# A fitted model's guesses for materials that may not exist (not calculations)

Task: estimate the ML-r2SCAN+rVV10 result for Sr12Te9Se2S (I41/a, no. 88).
Answer: static dielectric constant 11.4

Task: estimate the ML-r2SCAN+rVV10 and PBEsol+U result for RbScS2 (R-3m).
Answer: static dielectric constant 13.4

Task: estimate the ML-r2SCAN result for NaSbCs2 (P-1, no. 2).
Answer: static dielectric constant 12.9

Q: What does ML-r2SCAN give for PbCa3O4 (P3m1, no. 156)?
A: The static dielectric constant is 24.4.

Q: What does ML-r2SCAN+U, with HSE06's ε∞ give for La2Sc4O9 (C2/m, no. 12)?
A: The static dielectric constant is 23.8.

Q: What does ML-r2SCAN give for VZnW2O8 (P-1, no. 2)?
A: The static dielectric constant is 20.9.

Q: What does ML-PBE0 give for strontium yttrium oxide (Fd-3m, no. 227)?
A: The static dielectric constant is 12.7.

Task: estimate the ML-r2SCANh result for Tm2MgTiO6 (R3, no. 146).
Answer: static dielectric constant 18.0

Task: estimate the ML-r2SCAN+U+rVV10 and HSE06 result for FrCs2Fe2Br9 (Cmc21, no. 36).
Answer: static dielectric constant 6.55

Task: estimate the ML-r2SCAN+rVV10 result for LiZn2ScS4 (R-3m, no. 166).
Answer: static dielectric constant 15.9

Q: What does ML-r2SCAN give for In2WO6 (P2/c, no. 13)?
A: The static dielectric constant is 22.0.

Q: What does ML-r2SCANh give for Na4WSe4S (Pna21)?
A: The static dielectric constant is 7.3.

Q: What does ML-r2SCAN and r2SCAN+rVV10 give for aluminum monotelluride (P-1, no. 2)?
A: The static dielectric constant is 8.7.

Task: estimate the ML-r2SCAN+U and HSE06 result for Ba2ZnSi2O7 (P-421m, no. 113).
Answer: static dielectric constant 8.3

Q: What does ML-r2SCAN give for Ba4Na8Sb7AsPb4 (P1)?
A: The static dielectric constant is 24.4.

Q: What does ML-r2SCAN0 give for Ag2SnF6 (P42/mnm, no. 136)?
A: The static dielectric constant is 5.53.

Q: What does ML-r2SCAN and r2SCAN+rVV10 give for Tm2Al6Si3Ge4Te22 (P21/c, no. 14)?
A: The static dielectric constant is 14.1.

Task: estimate the ML-r2SCAN result for Sr(TaO3)2·H2O (C2/c, no. 15).
Answer: static dielectric constant 16.2

Task: estimate the ML-r2SCAN result for Er2S2Te (Pnn2).
Answer: static dielectric constant 16.9

Task: estimate the ML-r2SCAN result for BaSi2Se5 (P-1).
Answer: static dielectric constant 10.4

Task: estimate the ML-r2SCAN result for scheelite lanthanum niobate.
Answer: static dielectric constant 18.5

Task: estimate the ML-r2SCAN result for YZn2PN4 (I-42m, no. 121).
Answer: static dielectric constant 14.7

Q: What does ML-r2SCAN0 give for FrBi3Cl5F5 (Pm, no. 6)?
A: The static dielectric constant is 22.6.

Q: What does ML-HSE06 give for C8H15N3O2S (P-1)?
A: The static dielectric constant is 4.08.

Task: estimate the ML-r2SCAN+rVV10 result for Li6Zn5SnSb4 (I-4, no. 82).
Answer: static dielectric constant 21.2

Task: estimate the ML-r2SCAN and r2SCAN+rVV10 result for Ag2HgP2S6 (P3, no. 143).
Answer: static dielectric constant 12.9

Q: What does ML-r2SCAN give for KSrAs2O6F (Immm, no. 71)?
A: The static dielectric constant is 7.9.

Q: What does ML-r2SCAN+rVV10 give for Hf2Zr4ZnCu2O15 (Cc, no. 9)?
A: The static dielectric constant is 25.5.

Task: estimate the ML-r2SCAN result for Sr3CaPb4O12 (Pm, no. 6).
Answer: static dielectric constant 22.1

Q: What does ML-r2SCANh give for SrAu2O2 (I41/amd, no. 141)?
A: The static dielectric constant is 16.4.

Task: estimate the ML-r2SCAN result for Rb3Ca3VO12 (I4/m, no. 87).
Answer: static dielectric constant 10.6

Q: What does ML-r2SCAN and r2SCAN+rVV10 give for Ba2ZnSb2 (Ibam)?
A: The static dielectric constant is 18.8.